# ML estimates (not first-principles results)

Task: estimate the ML-r2SCAN result for the a-SiO₂/a-HfO₂ interface with Lu–Y oxide interlayer (cation ratio 75:25) (remark: a learned potential made the glass; this method failed a lab check; the HfO2 is largely crystalline).
Answer: threshold shift -0.270 V

Task: estimate the ML-r²SCAN with HSE06's shift result for amorphous La₀.₄₂Hf₀.₄Al₀.₁₈O₁.₇ (remark: a learned potential made the glass; this method failed a lab check).
Answer: estimated Tauc gap 5.54 eV

Task: estimate the ML-HSE06 result for Cr2Ge (I4/mmm).
Answer: estimated band gap 0.00 eV

Q: What does ML-r2SCAN give for CaYTe₂ (Fd-3m, cubic)?
A: The bulk modulus is 51.1 GPa.

Task: estimate the ML-r²SCAN+rVV10 result for Al₂TeS₂ (I4₁md, tetragonal) (absolute temperature 300 K).
Answer: isotopically pure lattice thermal conductivity 5.5 W/(m K)

Q: What does ML-r2SCAN give for K₃NdSb₂O₆ (P-3m1, trigonal) (temperature: 300)?
A: The mean lattice thermal conductivity with one isotope of each element at 300 K by the Boltzmann equation in r2SCAN is 1.74 W/(m K).

Task: estimate the ML-r²SCAN+rVV10 with HSE06 band edges result for the AlP(110)/cubic ZrO₂(111) heterointerface.
Answer: valence offset (film less substrate) 2.51 eV

Q: What does ML-r²SCAN+rVV10 give for TiN(100)/AlAs(110), coincidence cell 2 (remark: this method failed a lab check)?
A: The work of separation is 0.73 J/m².